# Properties predicted by machine learning for real and hypothetical materials (not calculations)

| Compound | Symmetry | Functional | Remark | Estimated band gap [eV] |
|---|---|---|---|---|
| SmAl7Tl8P16 | Cmcm | ML-DD-r²SCANH with spin-orbit coupling | 4f levels left out | 1.1 |
| Tl2TeOF4 | Cmcm | ML-HSE06 | - | 4.6 |
| W2Cd2TeS7 | Pc | ML-HSE06+D3 | - | 1.8 |
| Ca3GeBr8 | P63mc | ML-HSE06+D3 | - | 4.4 |